These calculated values have been blurred a little, so none is exact

compound  symmetry  system  functional  result
monoclinic HfO₂  P2₁/c, #14  molybdenum interstitial migration, +2 charge state, unpaired electrons: 2  approximate r2SCAN  migration energy barrier along the [1 0 1] direction 2.43 eV
4H-SiC  P6₃mc, #186  migration of the Sb_Si–V_Si pair, +1 charge state, unpaired electrons: 2  approximate r2SCAN  migration energy in the (0 0 1) plane 6.39 eV